Estimates from a network trained on simulations for known or invented materials.

Task: estimate the ML-r²SCAN with HSE06 band edges result for an antimony interstitial in RbMoSbO6 (P41) (under the most favorable growth conditions for the defect) (remark: further charges may be stable).
Answer: defect formation energy with EF halfway between the VBM and CBM -0.45 eV

Task: estimate the ML-r²SCAN with HSE06 band edges result for substitutional tungsten on the niobium site in calcium metaniobate (P42/mnm) (remark: further charges may be stable).
Answer: (+/0) thermodynamic transition level above the valence band edge 3.19 eV

Task: estimate the ML-r²SCAN with HSE06's shift result for amorphous NbPS (atomic ratio Nb:P:S = 48:31:21) (remark: a learned potential made the glass; this method failed a lab check).
Answer: estimated Tauc-plot optical bandgap 2.60 eV

Task: estimate the ML-r²SCAN+rVV10 result for C12H12GdNaO12 (P2).
Answer: electron effective mass m* 6.6 m_0

Task: estimate the ML-DFT-r2SCAN result for Al at infinite dilution in titanium (P63/mmc).
Answer: dissolution energy from the elemental solute -1.01 eV

Q: What does ML-DFT-HSE06 give for C12H8FN2O2V (P-1)?
A: The estimated band-gap energy is 3.05 eV.

Q: What does ML-DFT-PBEsol give for Sc6GeC3O2(110) (P4mm)?
A: The WF is 3.21 eV.

Task: estimate the ML-r²SCAN on a learned potential's paths result for calcium hopping between interstitial positions in Ca2IrAg (P21/m) (path: the easiest).
Answer: migration barrier 0.35 eV

Q: What does ML-DFT-HSE06 give for substitutional tin on the aluminum site in barium aluminate (P21/c) (remark: further charges may be stable)?
A: The (+/0) thermodynamic transition level above the valence band edge is 4.38 eV.

Task: estimate the ML-DFT-r2SCAN result for amorphous Y54Si46 oxide (remark: a learned potential made the glass).
Answer: formation energy -3.41 eV atom⁻¹

Task: estimate the ML-r²SCAN+rVV10 result for the (01-12) surface of GaSn2As (R3m).
Answer: surface energy γ 0.76 J m⁻²

Task: estimate the ML-r²SCAN+rVV10 with HSE06 band edges result for CaTiO3(001) with a Mg(0001) overlayer.
Answer: Schottky barrier height for electrons -0.03 eV

Task: estimate the ML-r²SCAN+rVV10 result for bilayer NbIrTe4 (remark: this method failed a lab check).
Answer: ideal work of separation 0.364 J m⁻²

Task: estimate the ML-DFT-r2SCAN result for Y3GaSe2 (I4/mmm).
Answer: resistivity ρ at 300 K 36.1 μΩ cm

Q: What does ML-DFT-r2SCAN give for scandium in iridium at 550 K?
A: The grain boundary segregation free energy is -0.62 eV.

Task: estimate the ML-DFT-HSE06 result for AcGe3 (R-3m).
Answer: estimated band-gap energy 0.00 eV